Machine-learning estimates, not calculations

According to ML-r2SCAN+rVV10, Mo(110) deposited on ZnF₂(100) (remark: this method has passed no lab check, and failed one on pairs that react) has a work of separation of 1.66 J/m².

According to ML-r2SCAN+rVV10, a hexagonal ZrB₂(11-20)/face-centered cubic Ag(111) stack has a work of separation of 2.37 J/m².

At the ML-r2SCAN+rVV10 level, Pm-3m TbZn(110) on P6/mmm TaB2(10-11) shows a work of separation of 2.81 J/m².

According to ML-r2SCAN+rVV10, an orthorhombic Hf₃AlN(001)/rhombohedral CuAlO₂(11-20) stack (remark: this method failed a lab check: work of separation) has a work of separation of 2.03 J/m².

At the ML-r2SCAN+rVV10 level, a tetragonal Pt₃Ge(101)/cubic Fe(111) stack shows a work of separation of 4.02 J/m².

According to ML-r2SCAN+rVV10, a hexagonal Zr₅Al₃C(10-10)/cubic ScF₃(110) stack (remark: this method failed a lab check: work of separation) has a work of separation of 0.89 J/m².

According to ML-r2SCAN+rVV10, an α-Ti₃AlC₂(0001)/cubic InSb(111)B stack (remark: this method failed a lab check: work of separation) has a work of separation of 3.18 J/m².

According to ML-r2SCAN+rVV10, a cubic LaMg₂(100)/hcp Lu(10-11) stack has a work of separation of 2.02 J/m².